{"compound": "ML palladium disulfide supported on silver(100)", "method": "ML-r2SCAN+rVV10 with HSE06 band edges", "remark": "this method failed a lab check", "n-type Schottky barrier [eV]": 0.45}